Formula & Space group & Theory & Estimated least direct gap [eV] \\
\hline
monoclinic LiCu2Sr2Sn2Al3S10 & P21 & ML-hybrid DFT (HSE06) & 2.7 \\
BaBiOsO6 & P312 & ML-hybrid DFT (HSE06) & 1.2 \\
monoclinic LiCr7GaAs2O16 & Cm & ML-hybrid DFT (HSE06) & 2.9 \\
tetragonal CrMo2O6F6 & I-4m2 & ML-r2SCAN+rVV10 & 2.7 \\
orthorhombic YVO4 (yttrium orthovanadate) & Cmcm & ML-r2SCAN+U & 3.8 \\
rhombohedral KLi2V2PO9 & R3 & ML-DFT (r2SCAN) & 3.7 \\
RbAc3In4Ge3Te11 & P21/m & ML-hybrid DFT (HSE06) & 1.1 \\
BPO3 & R3 & ML-hybrid DFT (HSE06) & 6.1 \\
triclinic C14H10N4O4 & P-1 & ML-hybrid DFT (HSE06) & 3.2 \\
triclinic B15H13F2NO4 & P-1 & ML-hybrid DFT (HSE06) & 5.0 \\
triclinic SnGe2Sb2PbSe12 & P-1 & ML-r2SCAN+rVV10 & 1.3 \\
cubic Pb8Zr7WO24 & Pm-3m & ML-hybrid DFT (HSE06) & 1.3 \\